Estimates, from a fitted model

compound | ML-estimated volume modulus [GPa]
Tl1.5Cd0.5Mn2O7 | 195
NaFeH3C3O6 | 33.2
ScGa3C3 | 147
Li2SiWS5 (P4/nmm, tetragonal) | 39.0
Ti1.96Si0.04O3 | 205
Zn3Co3C (Fd-3m, cubic) | 172
Ce3V22W2 | 133
BI3O9 | 30.3
Al2CoH9 | 31.0
HfPtSb | 148
La2Co12As7 | 144
Fe3N1.05P0.05 | 165
AlIn4Te7 | 25.4
RbAlCl4 (Pnma, orthorhombic) | 10.9
Cu1.728Cr0.192O0.78N0.3 (Pn-3m) | 118
GdPtSn | 115